Estimated by a model fitted to DFT

Calculations on a Ti atom occupying a Hf site paired with a Be_i interstitial in monoclinic HfO2 in P21/c with ML-HSE06 (remark: shallow levels aren't counted) yield a transition level above valence band (-1/-2) of 5.35 eV. With surrogate HSE06, we obtain for the Lu_B-Co_i complex in BN in F-43m a E_B (neutral) of 0.88 eV. With ML-estimated HSE06, we obtain for Be on Ga's site next to Cu on Ga's site in wurtzite GaN in P63mc a binding energy of the pair in charge state 0 of 0.47 eV. With ML-predicted HSE06, we obtain for Sn occupying one Al site adjacent to Be at a site normally held by Al in alpha-Al2O3 in R-3c (remark: shallow levels aren't counted) a transition level below conduction band (+1/0) of 7.42 eV. With surrogate HSE06, we obtain for N at an interstitial site next to an empty Si lattice site in alpha-quartz SiO2 in P3221 an association energy for v_Si(-2) + N_i(-1) → v_Si–N_i(-3) of 2.37 eV. With ML-predicted HSE06, we obtain for one Cu atom in an interstitial position as a nearest neighbour of a single C interstitial in 2H-WS2 a binding energy (positive if they attract) (between neutral defects) of 1.42 eV. Calculations on C on P's site next to interstitial F in zinc-blende GaP in F-43m with estimated HSE06 yield a binding energy with the Fermi level at the conduction band's bottom of -0.3 eV. Calculations on Al migration by the vacancy mechanism in TaN in P-6m2 (WC-type, on N's site, paired with a vacancy of N) with ML-r2SCAN yield a rate-limiting migration barrier of 5.06 eV. With estimated HSE06, we obtain for interstitial oxygen beside a bismuth atom occupying a carbon site in cubic diamond (C) a binding energy of the complex formed via Bi_C(-1) + O_i(0) → Bi_C–O_i(-1) of 3.32 eV. Calculations on the first-neighbour pair formed by a single Sn atom replacing Y and the Ge_Y substitutional defect in bixbyite Y2O3 with ML-HSE06 yield a complex binding energy, Ge_Y(-2) + Sn_Y(-1) → Ge_Y–Sn_Y(-3) of 0.07 eV. With ML-estimated HSE06, we obtain for the first-neighbour pair formed by the Fe interstitial and Ta at a site normally held by Ga in β-Ga2O3 an energy gain upon Ta_Ga(+1) + Fe_i(0) → Ta_Ga–Fe_i(+1) of 0.23 eV. Calculations on Ge(i) in the 0 charge state in zinc-blende ZnS with ML-HSE06 yield a migration barrier of 0.84 eV. Calculations on interstitially diffusing In with charge +3 in CaF2 in Fm-3m (fluorite-type) with ML-r2SCAN yield a migration barrier of 2.33 eV. With surrogate HSE06, we obtain for a nearest-neighbor pair of zirconium at a tungsten site and tungsten substituting for selenium in 2H-WSe2 in P63/mmc a binding energy (positive if they attract) (W_Se(0) + Zr_W(0) → W_Se–Zr_W(0)) of 0.16 eV. Calculations on a vacancy of O next to interstitial Cu in orthorhombic Si2N2O with ML-HSE06 yield a E_B (neutral) of 2.22 eV. With ML-estimated HSE06, we obtain for substitutional Zr on the In site as a nearest neighbour of substitutional Si on the O site in bixbyite In2O3 an energy released by the reaction Si_O(0) + Zr_In(+1) → Si_O–Zr_In(+1) of 0.13 eV. With ML-predicted HSE06, we obtain for an interstitial K atom adjacent to Ge on the La sublattice in hexagonal La2O3 a charge-neutral pair binding energy of 3.02 eV. Calculations on the N_S substitutional defect directly beside Y on the Mo sublattice in molybdenite (MoS2) in P63/mmc with estimated HSE06 (remark: shallow levels aren't counted) yield a transition level for 0/-1 relative to the VBM of 0.22 eV. Calculations on Si on interstitial sites [0] in rhombohedral YOF with ML-predicted r2SCAN yield a diffusion barrier of 1.42 eV. Calculations on a boron atom occupying a zirconium site paired with calcium substituting for zirconium in monoclinic ZrO2 in P21/c with ML-predicted HSE06 yield a pair binding energy (B_Zr(-1) + Ca_Zr(-2) → B_Zr–Ca_Zr(-3)) of 0.22 eV. Calculations on Mg on Si's site next to N on Si's site in 4H-SiC with ML-predicted HSE06 (remark: shallow levels aren't counted) yield a ε(0/-1) referenced to the valence band edge of 0.83 eV. With ML-estimated r2SCAN, we obtain for the +3 state of vacancy-mediated Cl_As (V_As partner) in zinc-blende GaAs a diffusion barrier of 2.32 eV. Calculations on a complex of iron at an aluminum site and gallium in place of one aluminum atom in wurtzite AlN with estimated HSE06 yield an energy released by the reaction Fe_Al(-1) + Ga_Al(0) → Fe_Al–Ga_Al(-1) of -0.01 eV. With ML-estimated HSE06, we obtain for the Be_In substitutional defect next to S on the P sublattice in zinc-blende InP a binding energy with pair and constituents neutral of 1.78 eV. Calculations on one Fe atom in place of a host Si atom with substitutional Ga on the Hf site as its nearest neighbour in HfSiO4 in I41/amd with ML-predicted HSE06 (remark: shallow levels aren't counted) yield a location of ε(-2/-3) above the valence band edge of 5.08 eV. Calculations on a single F interstitial directly beside the Mg-on-Sn substitution in tetragonal SnO with estimated HSE06 yield an association energy for Mg_Sn(0) + F_i(0) → Mg_Sn–F_i(0) of 0.52 eV. Calculations on Mg at a site normally held by Ti in the first coordination shell of a single Fe interstitial in anatase TiO2 in I41/amd with ML-predicted HSE06 yield a fixed-charge binding energy for Mg_Ti(-2) + Fe_i(+1) → Mg_Ti–Fe_i(-1) of 0.42 eV. With ML-HSE06, we obtain for diffusing Ge interstitials in the -2 charge state in Si3N4 in P63/m (β-phase) a migration barrier of 0.37 eV. With estimated HSE06, we obtain for Sc interstitial carrying total charge +3 in ZnTe in F-43m (zinc-blende) a migration barrier of 1.25 eV. With ML-predicted HSE06, we obtain for interstitial Cl next to interstitial Ni in wurtzite ZnO in P63mc a binding energy (positive if they attract) (Cl_i(+1) + Ni_i(0) → Cl_i–Ni_i(+1)) of 0.29 eV. Calculations on Ag on the Cd site paired with substitutional Si on the Cd sublattice in cubic CdTe with ML-estimated HSE06 yield a pair binding energy for a Fermi level at the valence band's top of 0.48 eV. With ML-predicted HSE06, we obtain for one O atom in an interstitial position next to Fe at an interstitial site in SiGe, ordered as zinc blende (the real alloy is random) a fixed-charge binding energy (q = +1) of 0.41 eV.